{"compound": "In2O(PO4)", "space_group": "P-1", "method": "ML-r2SCAN", "electronic permittivity by r2SCAN": 3.88}